According to ML-r2SCAN+rVV10, orthorhombic HoOI (space group Ima2, no. 46) has a CBM effective mass of 1.56 mₑ. According to ML-DFT (r2SCAN), Mg2HgCdS4 (space group P-42m) has a CBM effective mass of 0.235 mₑ. According to ML-r2SCAN+rVV10, rhombohedral Ba<sub>6</sub>SrCaCe<sub>6</sub>Th<sub>2</sub>As<sub>16</sub> (space group R-3m, no. 166) has a CBM effective mass of 24.1 mₑ. At the ML-r2SCAN+rVV10 level, orthorhombic Ba<sub>3</sub>SrBr<sub>6</sub>Cl<sub>2</sub> (space group Pbcm, no. 57) shows a CBM effective mass of 0.66 mₑ. At the ML-DFT (r2SCAN) level, rhombohedral RbNa<sub>3</sub>(NO<sub>3</sub>)<sub>4</sub> (space group R32, no. 155) shows a CBM effective mass of 2.8 mₑ. At the ML-r2SCAN+rVV10 level, triclinic Ag<sub>2</sub>HgGeBi<sub>4</sub>Se<sub>6</sub>S<sub>4</sub> (space group P-1, no. 2) shows a CBM effective mass of 0.34 mₑ. At the ML-r2SCAN+U level, ZnV3O8 (space group C2/m) shows a CBM effective mass of 3.5 mₑ. According to ML-r2SCAN+rVV10, monoclinic Bi<sub>2</sub>CoIrSe<sub>2</sub> (space group P2<sub>1</sub>, no. 4) has a CBM effective mass of 1.23 mₑ. At the ML-DFT (r2SCAN) level, monoclinic Cs<sub>2</sub>Pd(H<sub>2</sub>O<sub>2</sub>)(CN)<sub>4</sub> (space group C2/c, no. 15) shows a CBM effective mass of 1.69 mₑ. At the ML-r2SCAN+U level, cubic Rb<sub>14</sub>Cu<sub>12</sub>O<sub>13</sub> (space group Pm-3m, no. 221) shows a CBM effective mass of 1.05 mₑ. According to ML-DFT (r2SCAN), monoclinic Dy<sub>2</sub>OS<sub>2</sub> (space group P2<sub>1</sub>/c, no. 14) has a CBM effective mass of 2.31 mₑ. At the ML-DFT (r2SCAN) level, Ag2Bi2SnS6 (space group C2/m) shows a CBM effective mass of 0.47 mₑ. At the ML-DFT (r2SCAN) level, orthorhombic SrAcPH<sub>2</sub> (space group Cmcm, no. 63) shows a CBM effective mass of 0.38 mₑ. According to ML-DFT (r2SCAN), SrCrIrO6 (space group P312) has a CBM effective mass of 4.3 mₑ. According to ML-DFT (r2SCAN), rhombohedral Cs<sub>2</sub>CoPu<sub>3</sub>O<sub>12</sub> (space group R-3m, no. 166) has a CBM effective mass of 3.7 mₑ. According to ML-r2SCAN+U, Mn2CoMoO6 (space group P21/c) has a CBM effective mass of 2.18 mₑ.